Estimates from a network trained on simulations for known or invented materials (not simulated directly)

compound & space group & system & method & remark & result \\
\hline
melt-quenched amorphous 81.1SiO2–11.1Al2O3–7.8ZnO (mol%) & - & - & ML-r2SCAN+rVV10 & a learned potential made the glass & formation energy relative to the pure elements -2.92 eV/atom \\
C3Ge2 & Ibam & (010) surface & ML-RPBE & - & DFT (RPBE) adsorption energy for O* 0.99 eV \\